Estimates, from a fitted model

For each compound: ML-estimated high-frequency dielectric constant; ML-estimated fusion temperature [K]; ML-estimated static permittivity; ML-estimated enthalpy of formation [eV/atom]; ML-estimated thermal expansion coefficient α [10⁻⁶/K]
BaBr1.9Cl0.1: 3.3, 1106, 8.7, -2.6, 33.0
Al2FeS4: 5.9, 1482, 10.4, -1.2, 10.1
Cs2Cd3Se4 [Fmmm]: 4.9, 1191, 10.4, -1.0, 20.9
ytterbium(III) hydride (YbH3): 7.3, 997, 13.6, -0.51, 19.8
Sr7Si2O3: 10, 1696, 24.1, -1.7, 14.7
BiHoO4: 5.1, 1749, 18.2, -2.2, 8.2
TmAl2P3: 9, 1921, 15.9, -1.0, 6.8
Na2S0.1Te0.9: 4.0, 1265, 7.8, -1.1, 30.6
EuMg2N2: 6.8, 1874, 17.1, -1.1, 11.1
Ba4PrCr3O10: 4.4, 2037, 17.2, -2.9, 11.4
cubic Sr3MgSb2O9 [Pm-3m, no. 221]: 3.6, 2016, 17.5, -2.7, 10.5
BaTlGa3O6: 3.6, 1485, 14.6, -2.2, 9.7
Dy9In3SbRhO22: 4.0, 2090, 16.3, -3.1, 9.4
MgSnAs2: 9, 1051, 12.1, -0.37, 4.8
Cs3Rb3Be2Se5: 3.6, 997, 7.9, -1.2, 29.7
monoclinic CsScP2O7 [C2, no. 5]: 2.7, 1634, 7.8, -2.9, 9.6